Machine-learning estimates, not calculations

Within ML-estimated r2SCAN+rVV10, WC(11$\bar{2}$0) (P$\bar{6}$m2) on an InTe(100) (Fm$\bar{3}$m) substrate is found to have an interface separation energy of 1.78 J/m².
Within ML-estimated r2SCAN+rVV10, Pd$_4$S(100) (P$\bar{4}$2$_1$c) on a TaS$_2$(0001) (P6$_3$/mmc) substrate is found to have an interface separation energy of 1.6 J/m².
ScSe(100) (Fm$\bar{3}$m) on a Sr$_2$TiO$_4$(001) (I4/mmm) substrate was studied in ML-estimated r2SCAN+rVV10 (remark: this method failed a lab check: work of separation), where its interface separation energy equals 1.66 J/m².
Rh(100) (Fm$\bar{3}$m) on a Sr$_2$Nb$_5$O$_9$(001) (P4/mmm) substrate was studied in ML-estimated r2SCAN+rVV10, where its interface separation energy equals 2.35 J/m².